Machine-learning estimates (not simulated directly):

With ML-r²SCAN, we obtain for orthorhombic TeMoO$_6$ (space group Amm2, No. 38) (remark: without LO-TO splitting) a top zone-centre optical mode of 955 cm⁻¹.
Calculations on monoclinic TlCoGaH$_6$ (space group C2, No. 5) with ML-HSE yield an estimated band gap of 1.88 eV.
With ML-r²SCAN+rVV10, we obtain for the (110) facet of tetragonal PrCdRe$_2$ (space group P4/mmm, No. 123) a work function Φ of 3.53 eV.
With ML-r²SCAN with hybrid band edges, we obtain for a Hf$_2$Zn$_2$O$_9$ gate dielectric on GaSb (remark: a learned potential made the glass; this method failed a lab check) a CBM of Hf$_2$Zn$_2$O$_9$ relative to GaSb of 1.68 eV.
With ML-r²SCAN+rVV10, we obtain for melt-quenched amorphous Sb$_{40}$Ga$_6$Te$_{54}$ (remark: a learned potential made the glass) an energy of formation of -0.02 eV/atom.
With ML-r²SCAN, we obtain for tetragonal ScTa$_5$C$_6$ (space group P4/mmm, No. 123) a bulk modulus of 310 GPa.
With ML-r²SCAN+rVV10 with HSE06 band edges, we obtain for a TaMoN(001) contact on Sr$_2$GeSe$_4$(100) (remark: this method failed a lab check) a barrier height Φ$_{Bn}$ of 0.45 eV.
Calculations on tetragonal PrMn$_4$P$_4$ (space group I4$_1$/acd, No. 142) with ML-r²SCAN yield a formation energy per atom of -0.79 eV/atom.